At the ML-r2SCAN+rVV10 level, Sr-terminated SrZrO3(101) (orthorhombic perovskite type) with a Cu3Au(111) overlayer (remark: this method failed a lab check) shows an ideal work of separation of 1.01 J/m².
According to ML-r2SCAN+rVV10, Si-terminated Mo3Si(110) (A15 type) with a NiAl(110) overlayer (remark: this method failed a lab check) has an ideal work of separation of 3.15 J/m².
According to ML-r2SCAN+rVV10, C(111) (diamond structure) with a Mo(110) overlayer (remark: this method failed a lab check) has an ideal work of separation of 2.91 J/m².
According to ML-r2SCAN+rVV10, Zr-terminated CaZrO3(010) (orthorhombic perovskite type) with a Zn(0001) overlayer (remark: this method failed a lab check) has an ideal work of separation of 0.79 J/m².
At the ML-r2SCAN+rVV10 level, TiSi(210) (FeB type) with a V(110) overlayer (remark: this method failed a lab check) shows an ideal work of separation of 4.14 J/m².
According to ML-r2SCAN+rVV10, Cu3Au(111) on PdCoO2(01−11) (delafossite structure) (remark: this method failed a lab check) has an ideal work of separation of 2.04 J/m².
At the ML-r2SCAN+rVV10 level, Zr-terminated Zr2SnC(0001) (211 MAX type) with a Be(0001) overlayer (remark: this method failed a lab check) shows an ideal work of separation of 4.05 J/m².
At the ML-r2SCAN+rVV10 level, N-terminated TaN(10−12) (tungsten carbide structure) with a Pd(001) overlayer (remark: this method failed a lab check) shows an ideal work of separation of 2.46 J/m².
According to ML-r2SCAN+rVV10, MgF2(100) (rutile type) with a Sr(001) overlayer (remark: this method failed a lab check) has an ideal work of separation of 0.47 J/m².
At the ML-r2SCAN+rVV10 level, CaO(110) (rock salt type) with an Al(111) overlayer (remark: this method failed a lab check) shows an ideal work of separation of 1.63 J/m².
At the ML-r2SCAN+rVV10 level, SnO2(101) (rutile type) with a Mg(0001) overlayer (remark: this method failed a lab check) shows an ideal work of separation of 3.31 J/m².
According to ML-r2SCAN+rVV10, LiTaO3(11−20) (lithium niobate type) with an Ag(001) overlayer (remark: this method failed a lab check) has an ideal work of separation of 0.73 J/m².
At the ML-r2SCAN+rVV10 level, C-terminated MoC(0001) (tungsten carbide type) with an Ir(001) overlayer (remark: this method failed a lab check) shows an ideal work of separation of 6.35 J/m².
At the ML-r2SCAN+rVV10 level, Li2SiO3(100) (lithium metasilicate type) with a TiN(001) overlayer (remark: this method failed a lab check) shows an ideal work of separation of 0.63 J/m².
At the ML-r2SCAN+rVV10 level, MgO(110) (rock salt type) with a Li(110) overlayer (remark: this method failed a lab check) shows an ideal work of separation of 1.83 J/m².
At the ML-r2SCAN+rVV10 level, Ti-terminated Ti2AlC(0001) (211 MAX type) with a Ru(0001) overlayer (remark: this method failed a lab check) shows an ideal work of separation of 5.87 J/m².